These calculated values have been blurred a little, so none is exact

Crystal  Space group  System  Method  Remark  Result
zircon-type HfSiO4  -  V_O-V_Si pair  approximate HSE06  the host may rearrange around v_O–v_Si(+1); v_O–v_Si can rearrange into a lower defect  transition level below conduction band (+1/-2) 4.41 eV
rutile SnO2  -  1NN complex of the O monovacancy with a vacancy on the Sn sublattice  approximate HSE06  v_O–v_Sn(+2) can rearrange into a lower defect; the host may rearrange around v_O–v_Sn(+2); a lower state of v_O–v_Sn(+2) may be missing; the host may rearrange around v_O–v_Sn(+1); v_O–v_Sn can rearrange into a lower defect  distance of the +2/+1 level below the conduction band 2.15 eV
zinc-blende BAs  -  C-on-As substitution next to As at a site normally held by B  approximate HSE06  As_B–C_As(0) can rearrange into a lower defect; As_B–C_As can rearrange into a lower defect  0/-1 transition level relative to the CBM (downward) 0.27 eV
wurtzite BeO  -  Be vacancy  approximate HSE06  -  charge transition level (-1/-2) below the conduction band minimum 7.06 eV
monoclinic HfO2  P21/c  single Ta atom replacing Hf adjacent to the N-on-O substitution  approximate HSE06  N_O–Ta_Hf(+6) has rearranged away from the named sites; N_O–Ta_Hf(+6) may not be converged; the host may rearrange around N_O–Ta_Hf(+5)  +6/+5 transition level relative to the CBM (downward) 4.67 eV
hexagonal La2O3  -  complex of silicon substituting for lanthanum and an oxygen vacancy  approximate HSE06  -  ε(+1/-1) measured down from the conduction band edge 1.15 eV
diamond cubic Si  Fd-3m  silicon vacancy  approximate HSE06  the host may rearrange around v_Si(-2)  charge transition level (-1/-2) below the conduction band minimum 0.01 eV
β-Si3N4  -  nearest-neighbour configuration of C substituting for Si and the Ti_Si substitutional defect  approximate HSE06  -  ε(-2/-3) measured down from the conduction band edge 0.6 eV